Output of a DFT surrogate (not first-principles results):

an ML model of a learned potential run on melt-quenched amorphous Si–Ti–Al–O (16.8 at.% Si, 12 at.% Ti, 5.5 at.% Al and 65.8 at.% O) finished: volumetric mass density = 2.76 g/cc
an ML model of a learned potential run on melt-quenched amorphous Sc–Mg–O (29.1 at.% Sc, 13.7 at.% Mg and 57.3 at.% O) finished: volumetric mass density = 3.66 g/cc
an ML model of a learned potential run on amorphous Ti82As18 oxynitride with 35% N finished: volumetric mass density = 4.51 g/cc
an ML model of a learned potential run on melt-quenched amorphous GeAsSbSe (atomic ratio Ge:As:Sb:Se = 11:9:10:70) finished: volumetric mass density = 4.37 g/cc
an ML model of a learned potential run on melt-quenched amorphous TaSbTeSe (atomic ratio Ta:Sb:Te:Se = 8:9:43:40) finished: volumetric mass density = 5.34 g/cc
an ML model of a learned potential run on amorphous Si82Ti7La6Mg5 oxide finished: volumetric mass density = 2.47 g/cc
an ML model of a learned potential run on melt-quenched amorphous Y–Si–Sr–O (18.8 at.% Y, 12.2 at.% Si, 8.2 at.% Sr and 60.8 at.% O) finished: volumetric mass density = 4.28 g/cc
an ML model of a learned potential run on melt-quenched amorphous GaGeSbSe (atomic ratio Ga:Ge:Sb:Se = 9:14:31:46) finished: volumetric mass density = 5.18 g/cc
an ML model of a learned potential run on melt-quenched amorphous La–Ta–Al–O (15 at.% La, 10.7 at.% Ta, 10 at.% Al and 64.3 at.% O) finished: volumetric mass density = 6.09 g/cc
an ML model of a learned potential run on amorphous Al35La32Si19Ta14 oxide finished: volumetric mass density = 4.91 g/cc
an ML model of a learned potential run on amorphous Sb47Al27Ta26 oxynitride with 35% N finished: volumetric mass density = 5.66 g/cc
an ML model of a learned potential run on melt-quenched amorphous GeAsTeSe (atomic ratio Ge:As:Te:Se = 9:10:30:51) finished: volumetric mass density = 4.66 g/cc
an ML model of a learned potential run on melt-quenched amorphous SiSbSe (atomic ratio Si:Sb:Se = 10:8:82) finished: volumetric mass density = 4.05 g/cc
an ML model of a learned potential run on amorphous Si69Ta26Sc5 oxynitride with 6% N finished: volumetric mass density = 3.61 g/cc
an ML model of a learned potential run on melt-quenched amorphous GeAsSeS (atomic ratio Ge:As:Se:S = 6:5:36:53) finished: volumetric mass density = 2.95 g/cc
an ML model of a learned potential run on amorphous Ge22Sb21Si15Te35Se7 finished: volumetric mass density = 4.99 g/cc
an ML model of a learned potential run on melt-quenched amorphous Si–Ta–O (29.9 at.% Si, 3 at.% Ta and 67.2 at.% O) finished: volumetric mass density = 2.63 g/cc
an ML model of a learned potential run on melt-quenched amorphous GeSbSe (atomic ratio Ge:Sb:Se = 6:13:81) finished: volumetric mass density = 4.49 g/cc
an ML model of a learned potential run on melt-quenched amorphous GeAsSeS (atomic ratio Ge:As:Se:S = 15:38:16:31) finished: volumetric mass density = 3.61 g/cc
an ML model of a learned potential run on amorphous Sb53Al47 oxide finished: volumetric mass density = 4.01 g/cc
an ML model of a learned potential run on amorphous As26Ge12Se45S17 finished: volumetric mass density = 3.78 g/cc
an ML model of a learned potential run on melt-quenched amorphous La–Si–Sc–O (20.2 at.% La, 9.5 at.% Si, 8.4 at.% Sc and 61.9 at.% O) finished: volumetric mass density = 5.01 g/cc
an ML model of a learned potential run on amorphous Al42Si40Y18 oxide finished: volumetric mass density = 3.05 g/cc
an ML model of a learned potential run on melt-quenched amorphous GeAsSbSe (atomic ratio Ge:As:Sb:Se = 9:6:31:54) finished: volumetric mass density = 4.90 g/cc
an ML model of a learned potential run on melt-quenched amorphous Si–Al–Y–Sr–O (18 at.% Si, 14.7 at.% Al, 2.2 at.% Y, 1.8 at.% Sr and 63.2 at.% O) finished: volumetric mass density = 2.72 g/cc
an ML model of a learned potential run on melt-quenched amorphous GeAsTe (atomic ratio Ge:As:Te = 24:17:59) finished: volumetric mass density = 5.22 g/cc
an ML model of a learned potential run on amorphous As28Si13Te59 finished: volumetric mass density = 4.95 g/cc
an ML model of a learned potential run on melt-quenched amorphous Si–Ta–Y–O (24.4 at.% Si, 6.5 at.% Ta, 1.6 at.% Y and 67.5 at.% O) finished: volumetric mass density = 3.30 g/cc
an ML model of a learned potential run on melt-quenched amorphous GeSbTe (atomic ratio Ge:Sb:Te = 25:8:67) finished: volumetric mass density = 5.52 g/cc
an ML model of a learned potential run on amorphous As88Mg9Ti3 oxynitride with 35% N finished: volumetric mass density = 4.00 g/cc
an ML model of a learned potential run on melt-quenched amorphous GaGeSiTeS (atomic ratio Ga:Ge:Si:Te:S = 9:30:10:6:45) finished: volumetric mass density = 3.36 g/cc
an ML model of a learned potential run on melt-quenched amorphous Si–Ti–O (18 at.% Si, 15.3 at.% Ti and 66.7 at.% O) finished: volumetric mass density = 2.86 g/cc